Output of a DFT surrogate for materials that may not exist (not first-principles results):

ML-r2SCAN predicts that KBaCoClO6 (space group P4/nmm) has a shear modulus μ of 37 GPa.